Surrogate-model predictions for materials that may not exist:

## Cu2 Ge1 S3 (space group Cmc21), Cu_i migration, ion charge: 1, path: the easiest
ML-HSE06 on a learned potential's paths results
migration barrier: 0.11 eV

## Ga3Pt in contact with a-HfO2
ML-r2SCAN meta-GGA results
remark: a learned potential made the glass; this method failed a lab check
effective gate work function φ_m,eff: 3.85 eV

## C2 Mn1 Ti1(10-14) surface (space group R-3m)
ML-RPBE results
ΔE_O (RPBE): 0.31 eV

## Al0.75In0.25N/Ga0.625In0.375N (substrate: In0.375Ga0.625N(0001))
ML-HSE06+SOC results
remark: this method failed a lab check
conduction band step from the first layer to the second layer: -0.96 eV

## CaPdTe (space group P63/mmc), (10-12) surface
ML-r2SCAN meta-GGA results
DFT-r2SCAN adsorption energy of atomic sulfur: -1.38 eV

## O1 Zn1 (space group Fm-3m), oxygen vacancy hopping, ion charge: -2, path: the easiest
ML-r2SCAN on a learned potential's paths results
migration barrier: 1.41 eV

## IH2Br (space group Cmcm)
ML-r2SCAN+rVV10 results
effective mass of electrons: 0.48 m₀

## β-Ga0.75Al1.25O3/β-Ga2O3 (substrate: β-In0.25Ga1.75O3(−201))
an ML model of a dielectric-dependent hybrid+SOC results
remark: this method failed a lab check
conduction band step from the first layer to the second layer: -1.01 eV

## Sm2O2S (01-11) (P-3m1)/Ba3SiO5 (112) (I4/mcm) interface
ML-r2SCAN+rVV10 results
remark: this method failed a lab check
work of separation (WoS): 0.57 J m⁻²

## I4/mmm Ba2HfS4(001) on Pm-3m Mg3NF3(100)
ML-r2SCAN+rVV10 with HSE06 band edges results
valence band step from the substrate to the film: 0.75 eV

## glassy S0.76As0.24
an ML model of a learned potential results
mass density (ρ): 2.56 g/cc

## Co4 Na10 O9 (space group P-1)
ML-r2SCAN+U results
effective mass of electrons: 0.56 m₀